Estimates for ideal, clean interfaces

Formula; Functional; Work per unit area to separate the interface into two free surfaces [J/m2]
tetragonal WSi2(001) on cubic Cu(111); ML-r2SCAN+rVV10; 3.36
cubic SrMg(100) on hexagonal TaB2(0001); ML-r2SCAN+rVV10; 3.09